ML estimates for known or invented materials (not first-principles results).

F-43m ZnSe(110) on P-3m1 ZrSe2(0001) / ML-r²SCAN+rVV10 (remark: this method failed a lab check) / work of separation 0.23 J/m²
Pmmn Ag3Sn(100) on P-3m1 CaZn2P2(0001) / ML-r²SCAN+rVV10 (remark: this method failed a lab check) / work of separation 0.92 J/m²
film of K2O (110) on CeO2 (110) / ML-r²SCAN+rVV10 (remark: this method failed a lab check) / work of separation 1.53 J/m²
film of AlF3 (01-12) on triclinic HfZrO4 (101) [baddeleyite (-101)] / ML-r²SCAN+rVV10 (remark: this method failed a lab check) / work of separation 1.34 J/m²
film of rhombohedral GeTe (11-20) on SrCN2 (01-12) / ML-r²SCAN+rVV10 (remark: this method failed a lab check) / work of separation 0.49 J/m²
film of MgAl2O4 (100) on BaSnO3 (110) / ML-r²SCAN+rVV10 (remark: this method failed a lab check) / work of separation 3.43 J/m²
film of Bi2Ir2O7 (111) on Pb3O4 (110) / ML-r²SCAN+rVV10 (remark: this method failed a lab check) / work of separation 0.99 J/m²
film of CdTe (110) on GaS (0001) / ML-r²SCAN+rVV10 (remark: this method failed a lab check) / work of separation 0.18 J/m²
Cmcm TiSi2(021) on I-4 ZnGa2Se4(100) / ML-r²SCAN+rVV10 (remark: this method failed a lab check) / work of separation 0.86 J/m²
film of TiAl (001) on Ga2AsP (100) [zincblende (110)] / ML-r²SCAN+rVV10 (remark: this method failed a lab check) / work of separation 3.28 J/m²
film of BaAgSb (0001) on CuScO2 (10-10) / ML-r²SCAN+rVV10 (remark: this method failed a lab check) / work of separation 0.46 J/m²
P42/mnm RuO2(110) on Fm-3m Rb2Se(110) / ML-r²SCAN+rVV10 (remark: this method failed a lab check) / work of separation 1.09 J/m²
Pnma Cs2S(001) on P-4m2 HgCdTe2(100) [zincblende (110)] / ML-r²SCAN+rVV10 (remark: this method failed a lab check) / work of separation 0.47 J/m²
film of cubic CdSe (110) on CaF2 (111) / ML-r²SCAN+rVV10 (remark: this method failed a lab check) / work of separation 0.30 J/m²
Pm-3m VIr3(110) on F-43m ZnS(110), fit 2 / ML-r²SCAN+rVV10 (remark: this method failed a lab check) / work of separation 2.51 J/m²
film of ZnGeP2 (110) on SrSnO3 (001), lattice match 2 / ML-r²SCAN+rVV10 (remark: this method failed a lab check) / work of separation 1.55 J/m²